orthorhombic LaPd4Au7Hg in Imm2 / ML-r²SCAN / Drude plasma energy ħΩ_p 3.81 eV
Zr3Ta on a-ZrO2, with 2 O/nm² at the interface / ML-r²SCAN (remark: a learned potential made the glass; this method failed a lab check) / gate electrode EWF 3.66 eV
amorphous As25S24Se51 / ML-r2SCAN+D3 (remark: a learned potential made the glass) / formation energy per atom (ΔE_f) 0.02 eV atom⁻¹
Mg2ZrAlB8 in P2/m, (100) surface / ML-RPBE / O adsorption energy (RPBE) -1.75 eV
orthorhombic NaTeF5 in Pbcm / ML-r2SCAN+rVV10 / shear modulus of elasticity 12.7 GPa
trigonal Cr8FeSi3 in P-3m1 / ML-r²SCAN / bulk resistivity at room temperature 56 micro-ohm cm
ScPt3 (110) contact to yttrium fluoride (010) / ML-r2SCAN+rVV10 with HSE06 band edges (remark: this method failed a lab check) / n-type SBH 3.58 eV
monoclinic Mg8Ni8B7F49 in P21/c / ML-HSE06 / predicted band gap E_g 3.79 eV
orthorhombic PdOsO4(131) slab in Cmmm / ML-r²SCAN / surface formation energy 1.19 J m-2
Os in Mo at 500 K / ML-r²SCAN / ΔG_seg (bulk → GB) -0.93 eV
junction between β-AlGaO3 and β-(AlxGa1−x)2O3 (x = 0.75), coherently strained to (001)-oriented β-Al0.25Ga1.75O3 / an ML model of a dielectric-dependent hybrid + spin-orbit coupling (remark: this method failed a lab check) / conduction band offset (β-Al1.5Ga0.5O3 relative to β-AlGaO3) 0.37 eV
B23Co15Ni58Y4 glass / ML-r²SCAN (remark: a learned potential made the glass) / density ρ 8.02 g/cm^3
junction between In0.125Ga0.875As0.25Sb0.75 and aluminum antimonide, coherently strained to (001)-oriented GaSb / ML-HSE06 + spin-orbit coupling (remark: this method failed a lab check) / valence band offset (In0.125Ga0.875As0.25Sb0.75 relative to AlSb) 0.38 eV
amorphous C46In42H12 at 2.512 g/cm³ / ML-r2SCAN+rVV10 (remark: a learned potential made the glass) / elastic modulus 134 GPa
amorphous Ge0.79Sc0.17Mg0.04O1.875 / ML-HSE06 (remark: a learned potential made the glass) / predicted energy gap including band tails 4.70 eV
rhombohedral CaY2Te4(01-12) slab in R-3m / ML-RPBE / H adsorption energy (RPBE) 0.89 eV